Throughout this document, values are a machine-learned model's estimates of what the named functional would produce, not calculations or measurements. Some random noise has been added.

We consider a film of Ir(111) on rock salt-type TiN(110) with H at 0.50 monolayer coverage at the interface (remark: not checked against measurements), for which the surrogate r2SCAN relaxed separation work is 2.3 J/m2.
In the surrogate r2SCAN description of an overlayer of Ru(0001) on zircon-type YVO4(100) with Cl at 0.64 monolayer coverage at the buried interface (remark: not checked against measurements), the work of separation (relaxed separated slabs minus the joined interface, per unit area, with the impurity on its preferred side) is 0.22 J/m².
Here the neutral-pair binding energy for the centre in monolayer WS2 resulting from the capture of one Fe atom adsorbed on the sheet by an empty S lattice site is given by surrogate HSE06 as about 2.57 eV.
Surrogate HSE06 predicts the binding energy (separated minus paired, all defects neutral) for an adsorbed Ni atom next to substitutional Te on the Se site in monolayer WSe2 to be 0.4 eV.
Method: surrogate HSE06; property: defect-pair binding energy; structure: zinc-blende ZnSe in which a vacant Zn site has captured interstitial Ti (remark: all defects neutral); value: about 5.23 eV.
The surrogate HSE06 functional places the association energy (energy released on pairing, with all species neutral) for Sb at a site normally held by Ge directly beside B substituting for Ge in SiGe (F-43m) at 1.2 eV.
Turning to a monovacancy with three Sn substituted in its first shell in germanium, the surrogate HSE06 total binding energy (neutral cluster relative to all its separate neutral parts, positive if bound) amounts to about 1.54 eV.
With the surrogate HSE06 functional, the neutral-interstitial binding energy for a single F interstitial bound to a cluster of three Se substituted next to a vacancy in germanium works out to 2.5 eV.
Question: For CuZn(110) on rock salt-type ZrN(001) with 8.5e14 atoms/cm² of F between them (remark: not checked against measurements), what is the relaxed adhesion energy (work per area to split the interface, minimized over which surface keeps the impurity) in surrogate r2SCAN? Answer: 0.3 J/m².
Here the neutral binding energy (referenced to the two isolated neutral defects, positive if pairing is favoured) for substitutional Si on the In site next to the Ni_i defect in bixbyite In2O3 is given by surrogate HSE06 as about 0.5 eV.
The predicted relaxed work of adhesion for an interface holding a sheet density of 9.2e14 Ti atoms per cm² between Cu(001) and fluorite-type CaF2(111) (remark: this method failed a lab check: a work of adhesion's change between two substrates), using surrogate r2SCAN+rVV10, is 1.5 J/m².
Method: surrogate r2SCAN+rVV10; property: work of separation (relaxed separated slabs minus the joined interface, per unit area, with the impurity on its preferred side); structure: the In(101)/anti-CdI2-type Ta2C(0001) stack with 0.38 ML of S between the layers (remark: this method has passed no lab check, and failed one on pairs that react); value: 1.85 J/m2.
For reference, the surrogate r2SCAN relaxed work of adhesion for a layer of Ba(110) on a substrate of N-ended antiperovskite-type Ti3AlN(001) with C at a coverage of 2.38 ML sandwiched between them (remark: not checked against measurements) is 2.8 J/m2.
The defect-pair binding energy (all species neutral, positive for attraction) for the nearest-neighbour configuration of one Pd atom in place of a host Zr atom and an extra Sc atom between lattice sites in HfZrO4, according to surrogate HSE06, is 7.4 eV.
The surrogate HSE06 prediction for the neutral-pair binding energy (positive when the pair is more stable than its separate neutral parts) of germanium containing the H_i defect and Al at an interstitial site as nearest neighbours is 1.7 eV.
The interstitial detachment energy (cost of moving the added interstitial far from the cluster, all species neutral) obtained with surrogate HSE06 for Nb at an interstitial site held at the Be4V cluster in silicon is about 2.4 eV.
System: a single Bi atom replacing O and the As_O substitutional defect side by side in HfZrO4 (Pc); functional: surrogate HSE06; binding energy (neutral pair relative to its separate neutral parts, positive if bound): 2.14 eV.
